# Predictions of a model fitted to DFT for known or invented materials

When La2Si2NiPt3 [R3m] is calculated with ML-r2SCAN meta-GGA, the 650 nm reflectance is 53.0 %.

We ran ML-r2SCAN meta-GGA on HfMn$_2$ [Fd-3m, no. 227] and found that its 650 nm reflectance is 57.0 %.

We ran ML-r2SCAN meta-GGA on HfPd$_2$Au [Pmmn, no. 59] and found that its 650 nm reflectance is 46.6 %.

We ran ML-r2SCAN meta-GGA on Ta4MoC4 [I4/m] and found that its 650 nm reflectance is 56.1 %.